Estimates, from a fitted model

# ML-estimated band gap E_g [electron-volts]; ML-estimated melting point [kelvins]; ML-estimated bulk modulus [gigapascals]
Ba3 N2 is 0.82 1203 36.7
Mn0.6Zn0.4Ga2Se4 is 2.45 1263 46.5
Sr0.9Zn0.1O is 5.07 2145 98
CaS0.56Cr0.44O4 is 3.14 1310 74
Cu0.2Fe0.8Br is 2.10 793 21.6
RbDy0.7Tm1.3CuSe4 is 1.63 1499 48.4
Cs0.2Rb1.8PtBr6 is 1.77 788 13.2
K2V2C2O13BH7 is 2.98 824 35.2
Ga2Ru0.92Co0.08 (space group #70) is 0.39 1437 170
I2 O1 is 1.36 479 15.8
Cd1 Eu1 Se4 Si1 is 2.42 1245 39.6
Nd0.08Gd1.92Te3 is 0.73 1734 54
ZnGa2TeS3 is 2.92 1358 49.0
Ag2 O2 Pt1 is 0.43 1155 110
Cs0.9Rb0.1Cl is 7.96 882 17.9
Li2Al2GeO6 is 6.46 1620 97
In5S5Br0.97Cl0.03 is 1.57 1096 43.2
As4 Hg1 K2 O12 is 3.54 1009 52
Ca3Si0.76Ge0.24O is 0.83 1819 67
Fe2 La1 O6 Y1 is 2.05 1947 171
Mo1.6W0.4P2O11 is 2.50 1054 42.8
K2VAgO4 is 2.84 1046 39.3
Fe0.25B1.75S3 is 2.53 970 31.1
InP0.8Sb0.2 is 0.91 1122 63